ML-DFT-r2SCAN predicts that Rb3Ba2Zn9Au3S14 (P-1) has a r2SCAN gap without the coupling of 2.20 eV.
ML-DFT-r2SCAN gives Y<sub>3</sub>Cu<sub>2</sub>B<sub>2</sub>N<sub>3</sub> (I4/mmm) a vibrational free energy (100 K) of 61.2 meV/atom.
ML-DFT-r2SCAN predicts that Ga<sub>2</sub>Ir<sub>3</sub>Zn<sub>6</sub> (C2/m) has a highest plasma frequency of 5.32 eV.
ML-r2SCAN+rVV10 predicts that strontium disulfide (SrS<sub>2</sub>) (Pa-3) has a Young's modulus of 35.1 GPa.